ML estimates for real and hypothetical materials (not calculations):

Compound, Space group, System, Method, Surface energy [J/m2]
hexagonal Zr3HfBi5, "P6_3/mcm, hexagonal", (0001) surface, ML-r²SCAN+rVV10, 0.81